# ML estimates for known or invented materials (not simulated directly)

CrSi [I41md] | ML-r2SCAN | hyperbolic window width 0.00 eV